Q: What does ML-r²SCAN with HSE06 band edges give for Sn on Al's site in InAlO3 [P63/mmc] (remark: further charges may be stable)?
A: The (0/−1) level relative to the valence band maximum is 4.0 eV.

Q: What does ML-r²SCAN+rVV10 with HSE06 band edges give for a missing selenium atom in Fe$_2$CuAgSe$_4$ [I-4] (remark: further charges may be stable)?
A: The (0/−1) level relative to the valence band maximum is 1.1 eV.

Task: estimate the ML-HSE06 result for Sr on Ge's site in SrGe2O5 [Pbam] (remark: further charges may be stable).
Answer: (0/−1) level relative to the valence band maximum 1.3 eV

Q: What does ML-HSE06 give for a missing silver atom in Ag$_3$PSe$_4$ [Pmn2$_1$] (remark: further charges may be stable)?
A: The (0/−1) level relative to the valence band maximum is 0.1 eV.

Task: estimate the ML-HSE06 result for a missing oxygen atom in V$_2$KO$_5$ [Pmmn] (remark: further charges may be stable).
Answer: (0/−1) level relative to the valence band maximum 2.0 eV

Task: estimate the ML-r²SCAN with HSE06 band edges result for antisite oxygen on the bromine sublattice in Pb$_2$ScO$_3$Br [P321] (remark: further charges may be stable).
Answer: (0/−1) level relative to the valence band maximum 0.9 eV

Q: What does ML-HSE06 give for nitrogen at the selenium position in Bi$_2$Se$_3$ [Cc] (remark: further charges may be stable)?
A: The (0/−1) level relative to the valence band maximum is 0.1 eV.

Task: estimate the ML-r²SCAN with HSE06 band edges result for nickel at the tin position in SnAuSc [F-43m] (remark: further charges may be stable).
Answer: (0/−1) level relative to the valence band maximum 0.0 eV

Task: estimate the ML-r²SCAN with HSE06 band edges result for Ga on S's site in Rh3GaS6 [Cmc21] (remark: further charges may be stable).
Answer: (0/−1) level relative to the valence band maximum 1.0 eV

Task: estimate the ML-HSE06 result for niobium at the magnesium position in Pt$_2$PdMgO$_6$ [Cmmm] (remark: further charges may be stable).
Answer: (0/−1) level relative to the valence band maximum 2.1 eV

Task: estimate the ML-r²SCAN+rVV10 with HSE06 band edges result for interstitial sulfur in SnCuLiS$_3$ [Cc] (remark: further charges may be stable).
Answer: (0/−1) level relative to the valence band maximum 1.3 eV

Q: What does ML-HSE06 give for antisite carbon on the boron sublattice in BC [P6$_3$mc] (remark: further charges may be stable)?
A: The (0/−1) level relative to the valence band maximum is 2.9 eV.

Task: estimate the ML-r²SCAN with HSE06 band edges result for arsenic at the oxygen position in ZnCa$_2$O$_3$ [Cmc2$_1$] (remark: further charges may be stable).
Answer: (0/−1) level relative to the valence band maximum 2.5 eV

Task: estimate the ML-DD-RSH-CAM result for nitrogen at the arsenic position in Sr$_3$As$_4$ [Fdd2] (remark: further charges may be stable).
Answer: (0/−1) level relative to the valence band maximum 1.3 eV

Q: What does ML-r²SCAN with HSE06 band edges give for nitrogen at the oxygen position in fresnoite (TiBa$_2$Si$_2$O$_8$) (remark: further charges may be stable)?
A: The (0/−1) level relative to the valence band maximum is 2.1 eV.

Task: estimate the ML-DD-RSH-CAM result for iron at the indium position in InBa$_2$O$_3$F [P4/nmm] (remark: further charges may be stable).
Answer: (0/−1) level relative to the valence band maximum 3.6 eV

Task: estimate the ML-r²SCAN with HSE06 band edges result for antisite arsenic on the yttrium sublattice in Al$_3$YAs$_4$ [P-43m] (remark: further charges may be stable).
Answer: (0/−1) level relative to the valence band maximum 1.7 eV

Task: estimate the ML-HSE06 result for interstitial O in Li2Se2O7 [P-1] (remark: further charges may be stable).
Answer: (0/−1) level relative to the valence band maximum 3.1 eV

Q: What does ML-HSE06 give for carbon at the phosphorus position in Hf$_2$Be$_2$AsP$_3$ [C2] (remark: further charges may be stable)?
A: The (0/−1) level relative to the valence band maximum is 0.0 eV.

Q: What does ML-r2SCAN give for Mg on Y's site in Y2O3 [Ia-3] (remark: further charges may be stable)?
A: The (0/−1) level relative to the valence band maximum is 1.1 eV.

Task: estimate the ML-DD-RSH-CAM result for lithium at the zinc position in ZnMgLa$_2$Te$_5$ [Cmc2$_1$] (remark: further charges may be stable).
Answer: (0/−1) level relative to the valence band maximum 0.0 eV

Task: estimate the ML-DD-RSH-CAM result for F vacancy in BaSnF6 [R-3m] (remark: further charges may be stable).
Answer: (0/−1) level relative to the valence band maximum 8.7 eV

Task: estimate the ML-DD-RSH-CAM result for Nb on Mg's site in Li4MgMoPtO9 [P31c] (remark: further charges may be stable).
Answer: (0/−1) level relative to the valence band maximum 3.5 eV

Task: estimate the ML-r²SCAN with HSE06 band edges result for Ag on P's site in GaP [F-43m] (remark: further charges may be stable).
Answer: (0/−1) level relative to the valence band maximum 1.0 eV